Values estimated by a neural network for materials that may not exist (not calculations).

Calculations on a PdSb contact to ZnO (0001) with ML-r²SCAN with HSE06 band edges (remark: this method failed a lab check) yield an electron barrier of -0.3 eV.

Calculations on a Zr3Au contact to H-terminated diamond (100) with ML-r²SCAN with HSE06 band edges (remark: this method failed a lab check) yield an electron barrier of 4.4 eV.

Calculations on an YRh5 contact to SiGe (100) with ML-r²SCAN with HSE06 band edges (remark: this method failed a lab check) yield an electron barrier of 0.7 eV.

With ML-r²SCAN with HSE06 band edges, we obtain for YAu on diamond(001) (remark: this method failed a lab check) an electron barrier of 4.5 eV.

Calculations on a NbNi3 contact to ZnO (000-1) with ML-r²SCAN with HSE06 band edges (remark: this method failed a lab check) yield an electron barrier of 0.2 eV.

With ML-r²SCAN with HSE06 band edges, we obtain for ScRh3 on c-BN(110) (remark: this method failed a lab check) an electron barrier of 3.0 eV.

Calculations on Hf5Ge3 on GaN(000-1) with ML-r²SCAN with HSE06 band edges (remark: this method failed a lab check) yield an electron barrier of 0.9 eV.

With ML-r²SCAN with HSE06 band edges, we obtain for a Nb3Ge contact to β-Ga2O3 (100) (remark: this method failed a lab check) an electron barrier of 0.3 eV.